Throughout this document, values are a machine-learned model's estimates of what the named functional would produce, not calculations or measurements. Some random noise has been added.

Note that the ML-r2SCAN relaxed film-substrate work of separation for an overlayer of TiN(001) on Si-ended V3Si(111) (A15 structure) with 12.4 Ti atoms per square nanometre at the buried interface (remark: not checked against measurements) is about 2.56 J/m2.
Our ML-HSE06 estimate of the interstitial detachment energy (cost of moving the added interstitial far from the cluster, all species neutral) for the complex formed when a single Na interstitial joins a vacancy with three Ga on neighbouring lattice sites in Ge is about 1.9 eV.
[ML-r2SCAN+rVV10] The work of separation (relaxed separated slabs minus the joined interface, per unit area, with the impurity on its preferred side) for the Na(110)/TaB(111) (CrB structure) interface with 1.1e15 atoms/cm² of H (remark: this method has passed no lab check, and failed one on pairs that react) is 1.4 J/m2.
The ML-r2SCAN number for the relaxed separation work of an interface holding B at 12.3 atoms per nm² between Os(0001) and Ga2O3(100) (β-gallia structure) (remark: not checked against measurements) is about 1.4 J/m².
The segregation energy per atom (most stable interface position minus a position inside the semiconductor) obtained with ML-r2SCAN for the vanadium interstitial at the boundary between Ge(001) and a film of Ag (fcc) (remark: an idealized interface) is -1.8 eV.
According to ML-r2SCAN, the segregation energy (minimum dopant energy over interface sites minus its energy within the semiconductor) for Se at a site normally held by Si at the interface between YGa2 and Si(001) (remark: an idealized interface) equals about -3.05 eV.
In ML-r2SCAN, the segregation energy per dopant atom associated with an interstitial O atom at the interface that Ge(001) forms with Ti (remark: an idealized interface) is -2.3 eV.
ML-HSE06 attachment energy (one extra neutral interstitial joining a neutral cluster, positive if bound) for the defect in silicon made by adding one Ni atom in an interstitial position to a single SV defect: about 3.31 eV.
In ML-r2SCAN+rVV10, the film-substrate work of separation (including relaxation, with the impurity remaining on the surface where it is more stable) associated with a film of V(110) on TiO2(100) (rutile structure) with C at a coverage of 1/3 ML at the interface (remark: this method failed a lab check: a work of adhesion's change between two substrates) is 2.27 J/m2.
The ML-r2SCAN prediction for the best-site segregation energy of the In-on-Ge substitution placed at the CoSi-on-Ge(111) interface (remark: an idealized interface) is -1.5 eV.
In the case of P occupying one Ge site at the interface between amorphous Zr0.8Sc0.2O1.9 and Ge(001) (remark: an idealized interface; a learned potential made the glass), the segregation energy per atom (most stable interface position minus a position inside the semiconductor) from ML-r2SCAN is -1.0 eV.
The entry for an overlayer of Pb(111) on B-ended aluminium diboride-type TaB2(0001) with 6.7e14 B atoms per square centimetre at the buried interface (remark: this method has passed no lab check, and failed one on pairs that react) records the ML-r2SCAN+rVV10 separation energy per unit area (after relaxation, impurity kept on the side that minimizes the energy) as about 1.12 J/m2.
The pair dissociation energy (energy needed to split the neutral pair into isolated neutral defects) for an extra Mo atom between lattice sites immediately neighbouring one Cr atom in an interstitial position in bulk 2H-WSe2, according to ML-HSE06, is 2.86 eV.
The ML-HSE06 value of the complex binding energy (sum of the two neutral formation energies minus that of the neutral pair) for a pair of adjacent defects in monoclinic HfO2 comprising an empty Hf lattice site and a single Cu interstitial is 7.0 eV.
Within ML-HSE06, the stepwise interstitial binding energy for a dopant-vacancy complex of composition SV in Ge with Ni at an interstitial site attached (remark: all defects neutral) comes to 3.3 eV.
Method: ML-HSE06; property: interstitial binding energy (relative to the existing neutral cluster and a distant neutral interstitial, positive if bound); structure: Pt at an interstitial site trapped by the vacancy-dopant cluster Se2V in Si (Fd-3m); value: 3.0 eV.
Property: relaxed film-substrate work of separation; system: the Rh(001)/spinel-type ZnAl2O4(001) stack with 6.2e14 C atoms per square centimetre between the layers (remark: not checked against measurements); ML-r2SCAN value: 0.57 J/m2.
In the ML-HSE06 description of substitutional Sc on the In site and the Be-on-Ga substitution on neighbouring sites in InGaZnO4, the pair stabilization energy (energy saved by combining two neutral defects into a neutral complex) is 0.7 eV.
